Ti2Zn6Ga6NiRh (Pmm2)
functional: ML-r2SCAN
heat of formation with spin-orbit effects included: -0.30 eV atom⁻¹